Predictions of a model fitted to DFT for materials that may not exist (not calculations)

* Hg3PbO4 (space group P1): ML-HSE06, on the structure from r2SCAN+rVV10 ion-clamped dielectric constant from the HSE06 hybrid functional 5.4
* Ni2F7 (space group C2/c): ML-HSE high-frequency dielectric constant 3.1
* Mg5Be8Te3O22 (space group P-1): ML-r²SCAN high-frequency dielectric constant 3.2
* SrCoSi2HgO7 (space group Cc): ML-HSE high-frequency dielectric constant 3.2